Machine-learning estimates, not calculations

surrogate r2SCAN+rVV10 gives CuAlTe₂(110) on CaO(100) an ideal work of separation of 0.57 J/m². surrogate r2SCAN+rVV10 predicts that WN(101̄0) on ErSb(100) has an ideal work of separation of 1.19 J/m². surrogate r2SCAN+rVV10 gives Sr(111) on N-ended MoN(11−20) (δ-MoN structure) (remark: this method has passed no lab check, and failed one on pairs that react) an ideal work of separation of 2.3 J/m². surrogate r2SCAN+rVV10 predicts that P63/mmc Ti2InN(0001) on P-3m1 MgO2H2(0001) (remark: this method failed a lab check: work of separation) has an ideal work of separation of 0.46 J/m². surrogate r2SCAN+rVV10 predicts that Cmcm LaRh(111) on Fm-3m SrO(100) (remark: this method failed a lab check: work of separation) has an ideal work of separation of 1.04 J/m². surrogate r2SCAN+rVV10 predicts that Rh(111)/MoSi₂(101) (molybdenum disilicide type) (remark: this method has passed no lab check, and failed one on pairs that react) has an ideal work of separation of 4.68 J/m². surrogate r2SCAN+rVV10 predicts that Lu(0001) on ZrCoBi(110) (remark: this method failed a lab check: work of separation) has an ideal work of separation of 2.84 J/m². surrogate r2SCAN+rVV10 gives Cu₃Au(100) on ScB₂(0001) an ideal work of separation of 4.54 J/m².